Machine-learning estimates for real and hypothetical materials.

We ran ML-r²SCAN on tetragonal SnTaO3N in I4/mmm and found that its mean electron effective mass is 0.4 electron masses.

When orthorhombic Be2B2O5 in Fdd2 is calculated with ML-r²SCAN, the mean electron effective mass is 0.6 electron masses.

When tetragonal Na2Ag4W3O12 in I4_122 is calculated with ML-r²SCAN, the mean electron effective mass is 1.1 electron masses.

When tetragonal Rb2IrO2Br4 in I4/mmm is calculated with ML-r2SCAN+rVV10, the mean electron effective mass is 2.7 electron masses.

When orthorhombic In3Ga3Ge3S2F26 in Pbcn is calculated with ML-r2SCAN+rVV10, the mean electron effective mass is 0.6 electron masses.

When Li16MnRuO12 in R-3 is calculated with ML-r2SCAN+U, the mean electron effective mass is 13 electron masses.

When (C8H14N2)Br2 in P-1 is calculated with ML-r2SCAN+rVV10, the mean electron effective mass is 4 electron masses.

We ran ML-r²SCAN on monoclinic lanthanum metaborate in C2/c and found that its mean electron effective mass is 17 electron masses.

When tetragonal Y2Bi4BrClO8 in P4/mmm is calculated with ML-r²SCAN, the mean electron effective mass is 0.3 electron masses.

We ran ML-r2SCAN+rVV10 on Rb3Be6I10Br5 in P21/c and found that its mean electron effective mass is 0.8 electron masses.

When orthorhombic RbBeVO4 in Pna2_1 is calculated with ML-r²SCAN, the mean electron effective mass is 9 electron masses.

When rhombohedral Y3BiO6 in R-3 is calculated with ML-r²SCAN, the mean electron effective mass is 2.4 electron masses.

We ran ML-HSE06 on La11Ti4O26 in P-1 and found that its mean electron effective mass is 8 electron masses.

When monoclinic distrontium divanadate in P2_1/c is calculated with ML-r²SCAN, the mean electron effective mass is 12 electron masses.

When trigonal NaGaHfBr6 in P-31c is calculated with ML-r2SCAN+rVV10, the mean electron effective mass is 2.3 electron masses.

We ran ML-r2SCAN, without spin-orbit coupling, over all directions on monoclinic Se2S in P2_1/c and found that its mean electron effective mass is 0.8 electron masses.